Estimates, from a fitted model

The accepted ML-estimated minimum direct gap of monoclinic Y2P3H5O10 (space group P2_1/c, monoclinic) is 6.65 electronvolts.